Values estimated by a neural network for possibly hypothetical materials

ML-r2SCAN+U run on Sr₃MnGe₂O₈ (P-3m1) finished: CBM effective mass = 0.4 m_0
ML-HSE06 hybrid DFT run on Pb₂LiAs₃ (P-4m2) finished: estimated band gap = 0.0 eV
ML-r2SCAN+rVV10 run on AsSe (arsenic monoselenide) (P2₁/c), (11-1) facet finished: E_surf = 0.2 J/m^2
ML-r2SCAN meta-GGA run on KLiO (P4/nmm), (001) facet, from the bulk band edges finished: ionization potential (IP) = 2.0 eV
ML-r2SCAN meta-GGA run on Ti5Sb2C3 (R-3m), neutral Sb vacancy, Sb-rich finished: energy of formation = 1.0 eV
ML-r2SCAN meta-GGA run on Ag₂Zn₃Ga₃ (C2/m) finished: formation energy from the elements = 0.1 eV/atom
ML-r2SCAN meta-GGA run on technetium in nickel at 550 K finished: grain boundary segregation free energy = -0.2 eV
ML-r2SCAN with hybrid band edges run on Tb₀.₆Si₀.₄O₁.₀₃N₀.₄₄/GaN interface (remark: a learned potential made the glass; this method failed a lab check; 4f levels left out) finished: conduction band offset (Tb₀.₆Si₀.₄O₁.₀₃N₀.₄₄ relative to GaN) = 1.9 eV
ML-r2SCAN+rVV10 run on HfC (110) with a Pt (111) overlayer (remark: this method failed a lab check) finished: separation work = 5.0 J/m^2
ML-r2SCAN+rVV10 run on F-43m GaSb(110) on P63/mmc MoSe2(0001), fit 2 (remark: this method failed a lab check) finished: ideal work of separation (W_sep) = 0.2 J/m^2
ML-HSE06 hybrid DFT run on MnTl₃V₂(AsO₄)₆ (P2₁/m) finished: estimated band gap = 2.1 eV
ML-r2SCAN meta-GGA run on glassy In–Sn–Mg–Si–O (17.3 at.% In, 13.1 at.% Sn, 6.9 at.% Mg, 1.2 at.% Si and 61.5 at.% O) (remark: a learned potential made the glass) finished: ε(0) = 15
ML-r2SCAN+rVV10 run on NaAgAl₂S₄ (Pc), neutral aluminum vacancy (V_Al), Al-rich finished: energy of formation = 6.2 eV
ML-r2SCAN+rVV10 with HSE06 band edges run on tetragonal Hf₂Si (001)/monoclinic Bi₂In₄S₉ (001) (remark: this method failed a lab check) finished: Schottky barrier height for electrons = 0.3 eV
ML-r2SCAN with HSE06 band edges run on ordered Hf₀.₈₇₅Zr₀.₁₂₅O₂ (P-1), iron replacing zirconium (Fe_Zr) (remark: further charges may be stable) finished: ε(0/-) − Ev = 1.2 eV
ML-HSE06+D3 run on ordered BeTe₀.₅Se₀.₅ (I-42d) finished: estimated band gap = 2.9 eV
ML-r2SCAN meta-GGA run on C₄₉-TiSi₂/AlGaN₂ (0001) Schottky contact finished: interface energy per unit area = 0.8 J/m^2
ML-DD-RSH-CAM run on AlF₃ (aluminum trifluoride) (P-3c1), fluorine vacancy (V_F) (remark: further charges may be stable) finished: ε(0/-) − Ev = 9.3 eV
ML-HSE06 + SOC run on junction between InAs₁₋ₓPₓ (x = 0.0625) and MgSe₁₋ₓTeₓ (x = 0.25) (substrate: InP(001)) (remark: this method failed a lab check) finished: electron barrier from InAs₀.₉₃₇₅P₀.₀₆₂₅ into MgSe₀.₇₅Te₀.₂₅ = 1.2 eV
ML-r2SCAN meta-GGA run on AgSbS₃ (Fd-3m), (110) facet finished: ionization potential (IP) = 5.6 eV
an ML model of a dielectric-dependent hybrid + SOC run on LaAl0.5Sc0.5O3/K0.5Na0.5NbO3 on SrSnO3(001) (remark: this method failed a lab check) finished: hole barrier from LaAl₀.₅Sc₀.₅O₃ into K₀.₅Na₀.₅NbO₃ = -0.3 eV
ML-HSE06 hybrid DFT run on Hg₂GeO₄ (Fddd), gadolinium replacing mercury (Gd_Hg) (remark: further charges may be stable; 4f levels left out) finished: ε(+/0) − Ev = 2.3 eV
ML-r2SCAN+rVV10 run on ordered KCd₀.₅Mg₀.₅As (Ibam) finished: CBM effective mass = 0.16 m_0
ML-r2SCAN meta-GGA run on ZrO₂ with an IrSc overlayer, with 7 interfacial O atoms per nm² (remark: a learned potential made the glass; this method failed a lab check) finished: effective work function = 3.9 eV
ML-r2SCAN with HSE06 band edges run on La₄Rh₃/Ge (111) Schottky contact (remark: this method failed a lab check) finished: Schottky barrier height for electrons = 0.4 eV
ML-r2SCAN meta-GGA run on Ag₇SbSe₆ (P2₁3) finished: CBM effective mass = 0.15 m_0
ML-r2SCAN+rVV10 with HSE06 band edges run on Pm-3m YPd3(110) on R-3c TeO3(12-32) (remark: this method failed a lab check) finished: Schottky barrier height for electrons = -0.3 eV
ML-r2SCAN meta-GGA run on La₄CoAu₃ (Pmm2) finished: shear elastic modulus = 16 GPa
ML-r2SCAN meta-GGA run on GaGeTaO₆ (Pna2₁), (013) facet finished: E_surf = 1.3 J/m^2
ML-r2SCAN meta-GGA run on BaLa₂MoO₆ (P2₁), (10-1) facet finished: ionization potential (IP) = 2.6 eV
ML-r2SCAN+rVV10 run on Rb₃Ag₆GeAu₂S₆ (Pmm2) finished: formation energy from the elements = -0.5 eV/atom
ML-r2SCAN+rVV10 run on Rb₂Sc₂ZrS₆ (C2/m) finished: CBM effective mass = 0.9 m_0